Estimated by a model fitted to DFT

According to surrogate r2SCAN+rVV10, CrB (021) (Cmcm) with an Ag$_{3}$Sn (001) (Pmmn) overlayer has a work of separation (WoS) of 3.3 J m⁻².
At the surrogate r2SCAN+rVV10 level, InP (111)A (F$\bar{4}$3m) with a RuGa$_{2}$ (010) (Fddd) overlayer shows a work of separation (WoS) of 2 J m⁻².
According to surrogate r2SCAN+rVV10, ZrGe (110) (Pnma) with a Mg (10$\bar{1}$0) (P6$_{3}$/mmc) overlayer has a work of separation (WoS) of 1.6 J m⁻².
According to surrogate r2SCAN+rVV10, Ga(010) on HfSiO4(101) (zircon structure) (remark: this method failed a lab check: a work of adhesion's change between two substrates) has an interfacial cleavage energy of 1.1 J m⁻².
At the surrogate r2SCAN+rVV10 level, Ru (0001) on β-YF3-structured YF$_{3}$ (111) (remark: this method failed a lab check: a work of adhesion's change between two substrates) shows an interfacial cleavage energy of 0.7 J m⁻².
At the surrogate r2SCAN+rVV10 level, HfSiS (001) (P4/nmm) with a FePt (001) (P4/mmm) overlayer shows a work of separation (WoS) of 2.1 J m⁻².
According to surrogate r2SCAN+rVV10, LaCu$_{2}$ (10$\bar{1}$1) (P6/mmm) with a LaMg (110) (Pm$\bar{3}$m) overlayer has a work of separation (WoS) of 1.8 J m⁻².
According to surrogate r2SCAN+rVV10, C2/m TaAs2(20-1) on P63/mmc InGaO3(10-12) (remark: this method failed a lab check: work of separation) has a work of separation (WoS) of 1.8 J m⁻².
At the surrogate r2SCAN+rVV10 level, Fm-3m TiN(100) on Pnnm PtGe2(110) shows a work of separation (WoS) of 1.1 J m⁻².
At the surrogate r2SCAN+rVV10 level, La(111) on RuB2(110) (ruthenium diboride structure) (remark: this method has passed no lab check, and failed one on pairs that react) shows an interfacial cleavage energy of 3.1 J m⁻².
At the surrogate r2SCAN+rVV10 level, Rb$_{2}$P$_{3}$ (111) (Fmmm) with a Sr (10$\bar{1}$1) (P6$_{3}$/mmc) overlayer (remark: this method failed a lab check: work of separation) shows a work of separation (WoS) of 0.8 J m⁻².
At the surrogate r2SCAN+rVV10 level, P4/mmm FePd(001) on Fd-3m LaPt2(111) shows a work of separation (WoS) of 3 J m⁻².